Estimates, from a fitted model

Property summary for BaK$_{2}$O$_{2}$: ML-estimated static relative permittivity, 23.1.
Re: ML-estimated static relative permittivity of Rb$_{2}$NaLaB$_{2}$O$_{6}$
It's 9.7.